Surrogate-model predictions

Calculations on R-3m Y2C(0001) on Pnma PdGe(111) with ML-r2SCAN+rVV10 yield an interfacial work of separation of 2.93 J m-2. Calculations on yttrium disilicide (11-20) [P6/mmm] on top of Sr3P2O8 (01-12) [R-3m] with ML-r2SCAN+rVV10 (remark: this method failed a lab check: work of separation) yield an interfacial work of separation of 0.81 J m-2.